These calculated values have been blurred a little, so none is exact

[approximate HSE06] monoclinic HfO2, pair made of substitutional Sn on the Hf site and substitutional W on the Hf site: binding energy of the complex for Sn_Hf⁰ + W_Hf⁺² ⇌ (Sn_Hf-W_Hf)⁺² (energy released on pairing) = 0.29 eV